- Sn0.55S0.45 glass: ML-r2SCAN with HSE06's shift (remark: a learned potential made the glass; this method failed a lab check) predicted Tauc gap 0.60 eV